Surrogate-model predictions

We ran ML-r2SCAN+rVV10 on Co2Si-type Ni2Si(100) covered by CuZn(110) (remark: this method has passed no lab check, and failed one on pairs that react) and found that its work of separation is 3.03 J/m².
When Cr2AlC(0001) [P63/mmc] on LaCuOSe(100) [P4/nmm] is calculated with ML-r2SCAN+rVV10 (remark: this method failed a lab check: work of separation), the work of separation is 2.01 J/m².